Approximate values from a learned model for materials that may not exist.

Formula & Symmetry & System & Method & Remark & Result \\
\hline
Er(10$\bar{1}$0)/K$_3$Bi(10$\bar{1}$0) interface & - & - & ML-r2SCAN+rVV10 with HSE06 band edges & this method failed a lab check; 4f levels left out & n-type barrier height -0.40 eV \\
Ti4Pd3Zn2 & P-3m1 & (21-30) surface & ML-r2SCAN meta-GGA & - & vacuum work function 4.09 eV \\